Estimated by a model fitted to DFT

Within estimated r2SCAN+rVV10, Cd(10-11) on a SrNb4O6(001) substrate is found to have a work of separation W_sep of 0.93 J/m².